Estimates for ideal, clean interfaces

bcc W(111) on TiTc(110) by estimated r2SCAN+rVV10 -> separation work 4.85 J/m^2
Mo2N(001) on TiAl(001) by estimated r2SCAN+rVV10 -> separation work 4.43 J/m^2
Pm-3m Cu3Au(100) on I4/mcm Mo5Si3(110) by estimated r2SCAN+rVV10 -> separation work 3.77 J/m^2
Pd20Te7(01-12) on YPt3(100) by estimated r2SCAN+rVV10 -> separation work 2.83 J/m^2
P4/nmm SnO(001) on Pnma Ba3GeO(010) by estimated r2SCAN+rVV10 -> separation work 0.48 J/m^2
Im-3m Cs(100) on Cmcm CaPtO3(011) by estimated r2SCAN+rVV10 (remark: this method failed a lab check: work of separation) -> separation work 1.9 J/m^2
WC(10-10) on ZrB12(110) by estimated r2SCAN+rVV10 -> separation work 4.24 J/m^2
IrF3(01-12) on FeP2(010) by estimated r2SCAN+rVV10 -> separation work 2.45 J/m^2
Pd(001)/ZnTiO3(0001) interface by estimated r2SCAN+rVV10 (remark: this method failed a lab check: a work of adhesion's change between two substrates) -> ideal work of separation (W_sep) 1.26 J/m^2
YCuS2(100) on HfPdSn(100) by estimated r2SCAN+rVV10 -> separation work 1.2 J/m^2
SrSn2As2(0001) on ScRh3(111) by estimated r2SCAN+rVV10 -> separation work 1.95 J/m^2
BAsO4(100) on CaCN2(01-12) by estimated r2SCAN+rVV10 -> separation work 0.48 J/m^2
ThRh3(100) on Sb2Se3(100) by estimated r2SCAN+rVV10 (remark: this method failed a lab check: work of separation) -> separation work 2.61 J/m^2
P3121 AlPO4(0001) on P312 SrGeTeO6(0001) by estimated r2SCAN+rVV10 -> separation work 1.96 J/m^2
P6/mmm ZrB2(10-11) on P6/mmm LaCu2(10-11) by estimated r2SCAN+rVV10 -> separation work 2.6 J/m^2
Rh(111)/Ti-terminated Ti2SnC(0001) interface by estimated r2SCAN+rVV10 (remark: this method has passed no lab check, and failed one on pairs that react) -> ideal work of separation (W_sep) 5.86 J/m^2